monolayer GaS on Hf(0001) by ML-r2SCAN+rVV10 with HSE06 band edges (remark: this method failed a lab check) -> Schottky barrier to the conduction band 1.67 eV